Surrogate-model predictions

ML-HSE gives a defect pair of substitutional Mn on the Al site and a vacancy on the Al sublattice in AlN an E_b (neutral pair from neutral constituents, energy released on pairing) of 0.72 eV.
ML-HSE gives a defect pair of substitutional Be on the Sr site and the C interstitial in antiferrodistortive SrTiO3 an E_b ((Be(Sr)-C(i))^2- from Be(Sr)^0 + C(i)^2-, energy released on pairing) of 1.45 eV.
ML-estimated HSE gives a defect pair of substitutional Mg and the Li interstitial in Si an E_b (neutral pair from neutral constituents, energy released on pairing) of 1.55 eV.
ML-predicted HSE predicts that Al on Zr's site next to interstitial Na in monoclinic ZrO2 (P21/c) has an E_b ((Al(Zr)-Na(i))^0 from Al(Zr)^- + Na(i)^+, energy released on pairing) of 0.98 eV.
ML-predicted HSE predicts that Au on C's site next to interstitial C in C (Fd-3m) has an E_b ((Au(C)-C(i))^- from Au(C)^- + C(i)^0, energy released on pairing) of 4.15 eV.
ML-predicted HSE predicts that a defect pair of substitutional Li on the Al site and substitutional Y on the Al site in alpha-Al2O3 has an E_b ((Li(Al)-Y(Al))^+ from Li(Al)^+ + Y(Al)^0, energy released on pairing) of 0.77 eV.
estimated HSE predicts that Zn on O's site next to interstitial Li in wurtzite ZnO (P63mc) has an E_b (neutral pair from neutral constituents, energy released on pairing) of 0.45 eV.
estimated HSE gives a defect pair of substitutional Mg on the Si site and interstitial Si in α-quartz SiO2 (P3_221) an E_b (neutral pair from neutral constituents, energy released on pairing) of 8.43 eV.
ML-predicted HSE gives Y on Hf's site next to interstitial N in HfO2 (Pca21) an E_b ((Y(Hf)-N(i))^0 from Y(Hf)^- + N(i)^+, energy released on pairing) of 0.39 eV.
estimated HSE gives a defect pair of the F interstitial and interstitial O in cuprite (Cu2O) an E_b ((F(i)-O(i))^- from F(i)^- + O(i)^0, energy released on pairing) of 0.59 eV.
surrogate HSE predicts that a defect pair of an In-on-O antisite defect and a vacancy on the In sublattice in c-In2O3 has an E_b ((In(O)-V(In))^2+ from In(O)^2+ + V(In)^0, energy released on pairing) of 6.84 eV.
ML-predicted HSE gives Nb on Be's site next to Si on Be's site in wurtzite BeO (P63mc) an E_b ((Nb(Be)-Si(Be))^4+ from Nb(Be)^2+ + Si(Be)^2+, energy released on pairing) of -2.38 eV.